Estimates, from a fitted model

Each compound, then its ML-estimated Young modulus [GPa]
Zr0.31Mo0.69C 410
Ti0.68Nb0.32C 490
LaAl1.23Si0.77 120
Zr0.9Y0.1O1.971 210
Nb0.1Ti0.9C0.91 470
Ca2LiTlSi2 80
SiBMo 430
Ba0.92Ni4Sb10.6Sn1.4 (Im-3) 110
Ti0.6W0.4C (Fm-3m) 519
Gd2Te3S12 (C2/c) 39
Sb0.91Y7.09O0.02 70
Sn2Re 160
V2MoO7 80
Ni0.27Cu0.73 160
AlNO4 (I41/amd) 56
AuMn2B2 220
Os0.59Co0.41B 400
SnGa2 59
EuNa2Si4 50
Nb3AlC2 320